{"compound": "tetragonal Cu13Sn3(112) surface", "space_group": "No. 123", "method": "ML-r2SCAN", "surface energy γ [J/m2]": 1.14}
{"compound": "tetragonal BaCo2Si2(112) surface", "space_group": "No. 139", "method": "ML-r2SCAN", "surface energy γ [J/m2]": 1.19}
{"compound": "tetragonal CoFe2(001) surface", "space_group": "No. 141", "method": "ML-r2SCAN", "surface energy γ [J/m2]": 2.68}
{"compound": "trigonal Sr2Pd6Sb(21-30) surface", "space_group": "No. 147", "method": "ML-r2SCAN", "surface energy γ [J/m2]": 0.99}
{"compound": "CdSiAs2", "space_group": "P-42c", "system": "(110) surface", "method": "ML-r2SCAN", "surface energy γ [J/m2]": 0.56}
{"compound": "cubic CsLiWO4(100) surface", "space_group": "No. 216", "method": "ML-r2SCAN", "surface energy γ [J/m2]": 0.33}
{"compound": "cubic Sr2SiO4(100) surface", "space_group": "No. 227", "method": "ML-r2SCAN", "surface energy γ [J/m2]": 0.51}
{"compound": "rhombohedral KVN2(10-14) surface", "space_group": "No. 166", "method": "ML-r²SCAN+rVV10", "surface energy γ [J/m2]": 0.55}
{"compound": "triclinic C18H15NO6(11-3) surface", "space_group": "No. 2", "method": "ML-PBEsol", "surface energy γ [J/m2]": 0.11}
{"compound": "monoclinic Zr2Ni3Al9(22-1) surface", "space_group": "No. 15", "method": "ML-r2SCAN", "surface energy γ [J/m2]": 1.82}
{"compound": "trigonal Mg3Ti5B8(0001) surface", "space_group": "No. 164", "method": "ML-r2SCAN", "surface energy γ [J/m2]": 0.82}
{"compound": "tetragonal VFe2Pt(110) surface", "space_group": "No. 123", "method": "ML-r²SCAN+rVV10", "surface energy γ [J/m2]": 2.73}
{"compound": "rhombohedral Zn4Ga(01-18) surface", "space_group": "No. 166", "method": "ML-r2SCAN", "surface energy γ [J/m2]": 0.57}
{"compound": "TlSb", "space_group": "F-43m", "system": "(110) surface", "method": "ML-r2SCAN", "surface energy γ [J/m2]": 0.30}
{"compound": "Tc4SeS7O32", "space_group": "C2/c", "system": "(22-1) surface", "method": "ML-r2SCAN", "surface energy γ [J/m2]": 0.42}
{"compound": "CsScPbWSe3F7", "space_group": "P21", "system": "(001) surface", "method": "ML-r²SCAN+rVV10", "surface energy γ [J/m2]": 0.23}